Neural-network predictions for materials that may not exist.

ML-r2SCAN predicts that Al4S7Sr (C2/c) (at 300 K) has a percent 4-phonon contribution to τ⁻¹ of heat-carrying phonons of 11.7.
ML-r2SCAN gives LiMgP4Sn2 (I-4) (at 300 K) a percent 4-phonon contribution to τ⁻¹ of heat-carrying phonons of 9.4.
ML-r2SCAN+U predicts that BaCaMnO4 (I4mm) (at 300 K) has a percent 4-phonon contribution to τ⁻¹ of heat-carrying phonons of 10.0.
ML-r2SCAN+rVV10 predicts that CuKSe3Th (Cmcm) (at 300 K) has a percent 4-phonon contribution to τ⁻¹ of heat-carrying phonons of 15.4.
ML-r2SCAN predicts that Ca2F6Zn (P4_2/mnm) (at 300 K) has a percent 4-phonon contribution to τ⁻¹ of heat-carrying phonons of 16.6.
ML-r2SCAN predicts that LaMnVO5 (P21/c) (at 300 K) has a percent 4-phonon contribution to τ⁻¹ of heat-carrying phonons of 6.2.
ML-r2SCAN+rVV10 predicts that MgGa2Se4 (I-4) (at 300 K) has a percent 4-phonon contribution to τ⁻¹ of heat-carrying phonons of 7.3.
ML-r2SCAN predicts that BiKO12P4 (P2_1) (at 300 K) has a percent 4-phonon contribution to τ⁻¹ of heat-carrying phonons of 19.1.
ML-r2SCAN+rVV10 gives As2K3SbSe6 (P-1) (at 300 K) a percent 4-phonon contribution to τ⁻¹ of heat-carrying phonons of 12.8.
ML-r2SCAN gives F12Hf3OTl2 (R-3m) (at 300 K) a percent 4-phonon contribution to τ⁻¹ of heat-carrying phonons of 17.3.
ML-r2SCAN predicts that S4Sn2Sr (Fdd2) (at 300 K) has a percent 4-phonon contribution to τ⁻¹ of heat-carrying phonons of 10.4.
ML-r2SCAN gives AgLiO13Ti6 (Pnc2) (at 300 K) a percent 4-phonon contribution to τ⁻¹ of heat-carrying phonons of 14.1.
ML-r2SCAN+rVV10 gives CaBi2Te4 (R-3m) (at 300 K) a percent 4-phonon contribution to τ⁻¹ of heat-carrying phonons of 8.1.
ML-r2SCAN predicts that Al2Ca4MgO14Si3 (P1) (at 300 K) has a percent 4-phonon contribution to τ⁻¹ of heat-carrying phonons of 20.5.
ML-r2SCAN predicts that AgAlHg2Se4 (I-42m) (at 300 K) has a percent 4-phonon contribution to τ⁻¹ of heat-carrying phonons of 43.9.
ML-r2SCAN+rVV10 predicts that Cu2SiTe2S (Cmc21) (at 300 K) has a percent 4-phonon contribution to τ⁻¹ of heat-carrying phonons of 11.9.
ML-r2SCAN gives BaGe(PO4)F (Cc) (at 300 K) a percent 4-phonon contribution to τ⁻¹ of heat-carrying phonons of 16.9.
ML-r2SCAN predicts that copper aluminate (Fd-3m) (at 300 K) has a percent 4-phonon contribution to τ⁻¹ of heat-carrying phonons of 8.5.
ML-r2SCAN+U gives B6Ca6CrO18Sc (R-3) (at 300 K) a percent 4-phonon contribution to τ⁻¹ of heat-carrying phonons of 9.1.
ML-r2SCAN predicts that Ag2ZnGeSe4 (I-4) (at 300 K) has a percent 4-phonon contribution to τ⁻¹ of heat-carrying phonons of 33.0.
ML-r2SCAN gives AlGaO6Te (P4_2nm) (at 300 K) a percent 4-phonon contribution to τ⁻¹ of heat-carrying phonons of 2.18.
ML-r2SCAN predicts that BFeSe3 (C2/m) (at 300 K) has a percent 4-phonon contribution to τ⁻¹ of heat-carrying phonons of 4.85.
ML-r2SCAN predicts that Nb2O6Ta (Pbcn) (at 300 K) has a percent 4-phonon contribution to τ⁻¹ of heat-carrying phonons of 2.84.
ML-r2SCAN+rVV10 gives Al2BiTe4 (P-3m1) (at 300 K) a percent 4-phonon contribution to τ⁻¹ of heat-carrying phonons of 8.6.
ML-r2SCAN+rVV10 gives CsCuHfS3 (Pnma) (at 300 K) a percent 4-phonon contribution to τ⁻¹ of heat-carrying phonons of 12.1.
ML-r2SCAN+rVV10 predicts that As2Sr4Te (Fd-3m) (at 300 K) has a percent 4-phonon contribution to τ⁻¹ of heat-carrying phonons of 6.3.
ML-r2SCAN+rVV10 gives NiRb2Se2 (Ibam) (at 300 K) a percent 4-phonon contribution to τ⁻¹ of heat-carrying phonons of 12.3.
ML-r2SCAN gives ordered In1.5Al0.5F3 (Fmmm) (at 300 K) a percent 4-phonon contribution to τ⁻¹ of heat-carrying phonons of 23.4.
ML-r2SCAN predicts that BaF6SrZn (Pnnm) (at 300 K) has a percent 4-phonon contribution to τ⁻¹ of heat-carrying phonons of 17.2.
ML-r2SCAN predicts that Na2PuU3N7 (P-3m1) (at 300 K) has a percent 4-phonon contribution to τ⁻¹ of heat-carrying phonons of 5.03.
ML-r2SCAN+U gives Ac4BIr3O10 (Amm2) (at 300 K) a percent 4-phonon contribution to τ⁻¹ of heat-carrying phonons of 12.0.
ML-r2SCAN predicts that Cd2OSe (I-42d) (at 300 K) has a percent 4-phonon contribution to τ⁻¹ of heat-carrying phonons of 20.1.